ML-HSE predicts that YN$_7$Se$_8$O$_{28}$ in C2, no. 5 has a predicted energy band gap of 3.89 eV.